Machine-learning estimates, not calculations

- film of cubic LaRu2(111) on α-GaF3(0001): ML-predicted r²SCAN+rVV10 (remark: this method failed a lab check: work of separation) work of separation W_sep 3.2 J/m2